Machine-learning estimates for possibly hypothetical materials

At the ML-r2SCAN+rVV10 level, the orthorhombic PdF4(010)/rhombohedral KNdTe2(0001) interface (remark: this method failed a lab check) shows a W_sep of 1.68 J/m^2.
According to ML-r2SCAN+rVV10, the orthorhombic PdSe2(001)/orthorhombic Ag2BaSnS4(010) interface (remark: this method failed a lab check) has a W_sep of 0.30 J/m^2.
At the ML-r2SCAN+rVV10 level, the cubic LiZn(110)/orthorhombic BaB2Se6(001) interface (remark: this method failed a lab check) shows a W_sep of 1.03 J/m^2.
According to ML-r2SCAN+rVV10, the trigonal Ta2N(10-10)/cubic LiBr(110) interface (remark: this method failed a lab check) has a W_sep of 1.05 J/m^2.
According to ML-r2SCAN+rVV10, Fm-3m Cu(111) on F-43m BP(110) (remark: this method failed a lab check) has a W_sep of 2.38 J/m^2.
At the ML-r2SCAN+rVV10 level, the rhombohedral NaHF2(01-12)/monoclinic Ag2SiS3(001) interface (remark: this method failed a lab check) shows a W_sep of 0.24 J/m^2.
According to ML-r2SCAN+rVV10, the hexagonal TiSe(10-10)/orthorhombic Si2N2O(110) interface (remark: this method failed a lab check) has a W_sep of 1.09 J/m^2.
At the ML-r2SCAN+rVV10 level, the tetragonal AgInTe2(110)/tetragonal PtS(101) interface (remark: this method failed a lab check) shows a W_sep of 0.87 J/m^2.
According to ML-r2SCAN+rVV10, the cubic Ag(100)/cubic TbHg(100) interface (remark: this method failed a lab check) has a W_sep of 2.51 J/m^2.
According to ML-r2SCAN+rVV10, Fm-3m ZrO2(110) on P63/mmc TiSe(10-10) (remark: this method failed a lab check) has a W_sep of 0.98 J/m^2.
At the ML-r2SCAN+rVV10 level, the orthorhombic FeSe2(010)/cubic CdS(110) interface (remark: this method failed a lab check) shows a W_sep of 0.72 J/m^2.
At the ML-r2SCAN+rVV10 level, the hexagonal TaS2(0001)/monoclinic PbTi3O7(101) interface (remark: this method failed a lab check) shows a W_sep of 0.37 J/m^2.
According to ML-r2SCAN+rVV10, the orthorhombic AlGaN2(010) [wurtzite (10-10)]/orthorhombic Sr3GeO(010) interface (remark: this method failed a lab check) has a W_sep of 1.57 J/m^2.
According to ML-r2SCAN+rVV10, P42/nmc Nb4O5(100) on C2/c SrGeO3(11-1) (remark: this method failed a lab check) has a W_sep of 1.72 J/m^2.
At the ML-r2SCAN+rVV10 level, the cubic GaP(100)/cubic GaN(100) interface (remark: this method failed a lab check) shows a W_sep of 4.63 J/m^2.
At the ML-r2SCAN+rVV10 level, the cubic NiSi2(111)/cubic NdMg2(111) interface (remark: this method failed a lab check) shows a W_sep of 2.65 J/m^2.